# Estimates from a network trained on simulations for known or invented materials (not calculations)

Compound	Symmetry	System	Method	E_f (close antisite pair) [eV]
Hf3ScN	Cmcm	Sc and Hf on each other's sites, charge: 0	ML-DFT (r2SCAN)	0.48
InGe	Cmcm	Ge and In on each other's sites, charge: 0	ML-DFT (r2SCAN)	0.79
Li5Si2	R-3m, #166	Si_Li + Li_Si antisite pair, charge: 0	ML-DFT (r2SCAN)	1.61
Ga2Fe4O9	P-3c1, #165	Fe_Ga + Ga_Fe antisite pair, charge: 0	ML-DFT (r2SCAN)	0.43